# Output of a DFT surrogate (not calculations)

NaCu₂HgF₈ (R-3c); ML-DFT-r2SCAN (remark: without LO-TO splitting); highest phonon wavenumber at q = 0 (without LO–TO splitting) 499 cm⁻¹
Si₃As₆Se₁₂S (Amm2), Se-site vacancy; ML-DFT-HSE06 (remark: further charges may be stable); charge-state transition level (0/-) referenced to the VBM 1.51 eV
MgZr₂O₄(023) (Cmcm); ML-DFT-r2SCAN; work function 3.28 eV
half-Heusler ZrRhSb, substitutional Zn on the Sb site; ML-r2SCAN with HSE06 band edges (remark: further charges may be stable); charge-state transition level (0/-) referenced to the VBM 0.01 eV
Ba₁₂Te₈SeS₃ (P-1); an ML model of an optimally tuned hybrid with spin-orbit coupling; predicted band gap 2.88 eV
Pt₃Te₄(0001) (R-3m)/RhF₃(0001) (R-3c) stack; ML-r2SCAN+rVV10 (remark: this method failed a lab check); work of separation 1.33 J m⁻²
Rh4GaP3 (R-3m); ML-r2SCAN, quasi-harmonic to first order; αV/3 at 300 K (r2SCAN) 11.8 ppm/°C
V₃W₅Cu₂ (P-1); ML-DFT-r2SCAN; predicted band gap 0.00 eV
ScTaP(211) (Pnma); ML-DFT-r2SCAN; work function 3.77 eV
amorphous Ge25Sb26Sn38Te11; ML-r2SCAN+rVV10 (remark: a learned potential made the glass); density ρ 5.96 g/cc
Fm-3m Na2S(110) on I4mm Pb2ZrTiO6(110) [perovskite (100)]; ML-r2SCAN+rVV10 with HSE06 band edges; band offset VBM(Na₂S) − VBM(Pb₂ZrTiO₆) 0.47 eV
Li2CN2 (I4/mmm), (110) surface; ML-r2SCAN+rVV10; VBM depth below vacuum 5.30 eV
amorphous Si₀.₇₅Mg₀.₁₃Ta₀.₁₂OxNy (N/(N+O) = 0.37); ML-DFT-HSE06 (remark: a learned potential made the glass); predicted Eg (with band tails) 3.61 eV
Zr3Mn2Co2Cu3Pd3 (C2); ML-DFT-r2SCAN; E_form -0.34 eV per atom
Al(111) (Fm-3m)/MnBi(10-10) (P6₃/mmc) stack; ML-r2SCAN+rVV10 (remark: this method failed a lab check); work of separation 1.07 J m⁻²
amorphous Al38Hf32Ge30 oxide; ML-r2SCAN+rVV10 (remark: a learned potential made the glass); Young's modulus 123 GPa
amorphous Si₀.₆₈Y₀.₃₂OxNy (N/(N+O) = 0.37); ML-DFT-r2SCAN (remark: a learned potential made the glass); formation energy per atom (ΔEf) -2.46 eV per atom
crystalline NbZr on an a-SiO₂ substrate; ML-DFT-r2SCAN (remark: a learned potential made the glass); work of adhesion Wad for rigid separation 2.97 J m⁻²
SrIn₂HF₃ (P321); ML-r2SCAN+rVV10; E_form -2.19 eV per atom
BeZnFeAsSe₂ (P1); ML-DFT-r2SCAN; electron effective mass m* 4.7 mₑ
Mg4Co5Ru3 (P-6m2); ML-DFT-r2SCAN; ωp 3.87 eV
MgCaGe (Pnma), at 300 K; ML-DFT-r2SCAN; phonon thermal conductivity of the isotopically pure crystal 4.3 W/(m·K)
Ge5As2Te8 (P-3m1); ML-r2SCAN+rVV10; E_form 0.00 eV per atom
Cu₇Se₄ (I4₁); ML-DFT-r2SCAN; shear modulus μ 19.4 GPa